Approximate values from a learned model (not calculations):

- YZnIn6 (P4/mmm): ML-DFT (r2SCAN) bulk modulus B0 54 GPa
- AgCd2AlS4 (Pmn21), Ag_Cd: ML-r2SCAN with HSE06 band edges (remark: further charges may be stable) acceptor ionization energy (-/0) 0.80 eV